Calculated results with some random noise added

| crystal | case | method | depth of the +1/-1 level below the CBM [eV] |
|---|---|---|---|
| bixbyite Y2O3 | interstitial H next to interstitial O | approximate HSE06 | 4.02 |